Machine-learning estimates, not calculations

According to ML-predicted hybrid DFT (HSE06), the (In_Mo + Mg_Mo) complex in 2H-MoS₂ [P6₃/mmc] (remark: shallow levels aren't counted) has a charge-state transition level (-2/-3) referenced to the VBM of 1.08 eV.
At the ML-predicted hybrid DFT (HSE06) level, Ta on Hf's site next to interstitial Be in HfO2 [Pca21] (remark: shallow levels aren't counted) shows a charge-state transition level (+1/0) referenced to the VBM of 4.52 eV.
At the ML-estimated hybrid DFT (HSE06) level, B on Ge's site next to Ga on Ge's site in rutile GeO2 [P42/mnm] (remark: shallow levels aren't counted) shows a charge-state transition level (-1/-2) referenced to the VBM of 1.12 eV.
At the ML-predicted hybrid DFT (HSE06) level, Ge on Si's site next to Y on Si's site in alpha-quartz SiO2 [P3221] (remark: shallow levels aren't counted) shows a charge-state transition level (+1/0) referenced to the VBM of 0.97 eV.
According to estimated hybrid DFT (HSE06), the (Li_Si + Nᵢ) complex in c-Si (remark: shallow levels aren't counted) has a charge-state transition level (0/-1) referenced to the VBM of 0.97 eV.
According to surrogate hybrid DFT (HSE06), the (C_B + Ga_B) complex in h-BN (remark: shallow levels aren't counted) has a charge-state transition level (-1/-2) referenced to the VBM of 5.55 eV.
At the ML-hybrid DFT (HSE06) level, the (As_Se + Nb_W) complex in 2H-WSe₂ (remark: shallow levels aren't counted) shows a charge-state transition level (0/-1) referenced to the VBM of 0.32 eV.
At the ML-estimated hybrid DFT (HSE06) level, the (N_As + V_In) complex in CuAu-type GaInAs₂ (an ordered alloy) (remark: shallow levels aren't counted) shows a charge-state transition level (-1/-2) referenced to the VBM of 0.38 eV.
According to surrogate hybrid DFT (HSE06), Al on Zr's site next to Hf on O's site in HfZrO4 [Pc] (an ordered alloy) (remark: shallow levels aren't counted) has a charge-state transition level (0/-1) referenced to the VBM of 4.12 eV.
At the ML-predicted hybrid DFT (HSE06) level, the (Hf_Si + Ta_Si) complex in β-Si₃N₄ (remark: shallow levels aren't counted) shows a charge-state transition level (-2/-3) referenced to the VBM of 5.6 eV.
According to ML-predicted hybrid DFT (HSE06), the (C_Sb + Ga_Sb) complex in GaSb-I (remark: shallow levels aren't counted) has a charge-state transition level (-1/-2) referenced to the VBM of 0.29 eV.
At the estimated hybrid DFT (HSE06) level, the (Cl_O + V_Ti) complex in anatase TiO₂ [I4₁/amd] (remark: shallow levels aren't counted) shows a charge-state transition level (+5/+3) referenced to the VBM of 1.24 eV.
At the estimated hybrid DFT (HSE06) level, the (Ga_C + Fᵢ) complex in 4H-SiC [P6₃mc] (remark: shallow levels aren't counted) shows a charge-state transition level (+1/0) referenced to the VBM of 1.04 eV.
At the ML-predicted hybrid DFT (HSE06) level, Mg on Y's site next to N on O's site in cubic Y2O3 [Ia-3] (remark: shallow levels aren't counted) shows a charge-state transition level (+1/-1) referenced to the VBM of 2.41 eV.
According to estimated hybrid DFT (HSE06), Cl on O's site next to Cu on Zr's site in monoclinic ZrO2 [P21/c] (remark: shallow levels aren't counted) has a charge-state transition level (+3/+1) referenced to the VBM of 0.74 eV.
According to ML-estimated hybrid DFT (HSE06), the (Fe_Al + Nᵢ) complex in wurtzite AlN (remark: shallow levels aren't counted) has a charge-state transition level (+1/0) referenced to the VBM of 1.72 eV.
According to ML-estimated hybrid DFT (HSE06), the (V_Ge + Kᵢ) complex in zinc-blende SiGe (an ordered alloy) (remark: shallow levels aren't counted) has a charge-state transition level (-1/-2) referenced to the VBM of 0.81 eV.
According to ML-estimated hybrid DFT (HSE06), Mg on Al's site next to Y on Al's site in theta-Al2O3 [C2/m] (remark: shallow levels aren't counted) has a charge-state transition level (0/-1) referenced to the VBM of 0.89 eV.
According to ML-estimated hybrid DFT (HSE06), the (K_Sn + S_O) complex in alpha-SnO (remark: shallow levels aren't counted) has a charge-state transition level (0/-1) referenced to the VBM of 0.34 eV.
At the ML-estimated hybrid DFT (HSE06) level, Ag on Sn's site next to interstitial F in rutile SnO2 [P42/mnm] (remark: shallow levels aren't counted) shows a charge-state transition level (+1/0) referenced to the VBM of 0.29 eV.
At the estimated hybrid DFT (HSE06) level, the (Nb_Zn + Y_Zn) complex in zincite (ZnO) (remark: shallow levels aren't counted) shows a charge-state transition level (+2/+1) referenced to the VBM of 2.42 eV.
According to ML-estimated hybrid DFT (HSE06), F on O's site next to Zr on La's site in hexagonal La2O3 [P-3m1] (remark: shallow levels aren't counted) has a charge-state transition level (0/-2) referenced to the VBM of 5.03 eV.
According to ML-predicted hybrid DFT (HSE06), the (As_C + Beᵢ) complex in diamond (C) (remark: shallow levels aren't counted) has a charge-state transition level (+2/+1) referenced to the VBM of 2.03 eV.
According to surrogate hybrid DFT (HSE06), the (Se_As + Ti_Ga) complex in ZB GaAs (remark: shallow levels aren't counted) has a charge-state transition level (+1/0) referenced to the VBM of 1.33 eV.